- As$_{5}$O$_{43}$Pb$_{5}$Sb$_{17}$ (Cm, No. 8): ML-DFT (r2SCAN) electron effective mass 1.14 electron masses
- CdF$_{6}$Pd (R$\bar{3}$, No. 148): ML-DFT (r2SCAN) electron effective mass 3.7 electron masses
- O$_{2}$Th (P4$_{2}$/mnm, No. 136): ML-DFT (r2SCAN) electron effective mass 0.68 electron masses
- Li3N (P21/c): ML-DFT (r2SCAN) electron effective mass 0.37 electron masses
- AsIn$_{8}$O$_{32}$V$_{7}$ (Fdd2, No. 43): ML-DFT (r2SCAN) electron effective mass 4.0 electron masses
- F$_{8}$FeRb$_{4}$Sn (I4/mmm, No. 139): ML-r²SCAN+U electron effective mass 0.89 electron masses
- AlCsTe$_{2}$ (C2/c, No. 15): ML-r²SCAN+rVV10 electron effective mass 0.62 electron masses
- As$_{2}$Ra$_{4}$Sb$_{2}$Se$_{11}$ (Pnnm, No. 58): ML-r²SCAN+rVV10 electron effective mass 0.49 electron masses
- Br$_{5}$ClCs$_{2}$Ta (I4mm, No. 107): ML-r²SCAN+rVV10 electron effective mass 2.09 electron masses
- CeCs$_{2}$F$_{6}$ (I4/m, No. 87): ML-r²SCAN+U+rVV10 electron effective mass 48 electron masses
- Ta3Co3GaSiAs (C2221): ML-DFT (r2SCAN) electron effective mass 0.96 electron masses
- Cl$_{4}$CrMg (C2/c, No. 15): ML-r²SCAN+U+rVV10 electron effective mass 7.7 electron masses
- Cl$_{8}$CrK$_{5}$ (Cmmm, No. 65): ML-r²SCAN+U+rVV10 electron effective mass 16.7 electron masses
- MnO$_{3}$Pb (Cc, No. 9): ML-DFT (r2SCAN) electron effective mass 1.15 electron masses
- K$_{3}$O$_{3}$SSb (Imm2, No. 44): ML-DFT (r2SCAN) electron effective mass 0.56 electron masses
- Ag$_{2}$CdS$_{4}$Sn (P$\bar{4}$2m, No. 111): ML-DFT (r2SCAN) electron effective mass 0.135 electron masses
- TlMoO2F3 (Imma): ML-DFT (r2SCAN) electron effective mass 3.1 electron masses
- BeCN$_{2}$ (P6$_{3}$cm, No. 185): ML-r²SCAN+rVV10 electron effective mass 0.71 electron masses
- Ga$_{8}$La$_{2}$O$_{54}$Se$_{8}$Ti$_{3}$ (R$\bar{3}$, No. 148): ML-DFT (r2SCAN) electron effective mass 19.4 electron masses
- AsBeGaS (R3m, No. 160): ML-HSE06 with spin-orbit coupling where it matters, over all directions electron effective mass 0.30 electron masses
- Al2CuInCl6 (P4bm): ML-r²SCAN+rVV10 electron effective mass 1.16 electron masses
- Sb3PTe6 (P21/m): ML-r²SCAN+rVV10 electron effective mass 0.29 electron masses
- Cs$_{2}$K$_{4}$O$_{5}$Zn$_{2}$ (C2, No. 5): ML-DFT (r2SCAN) electron effective mass 0.43 electron masses
- CsInTe$_{2}$ (I4/mcm, No. 140): ML-r²SCAN+rVV10 electron effective mass 0.34 electron masses